Estimates from a network trained on simulations for possibly hypothetical materials (not simulated directly)

| compound | space group | method | remark | result |
|---|---|---|---|---|
| C2H9N4LiO3S | P-1, #2 | ML-r2SCAN+rVV10 | without LO-TO splitting | highest-frequency Γ mode without LO–TO splitting 3745 cm⁻¹ |
| bilayer of Pt2LuTe2 | - | ML-r2SCAN+rVV10 | this method failed a lab check | separation energy per unit area 0.458 J/m2 |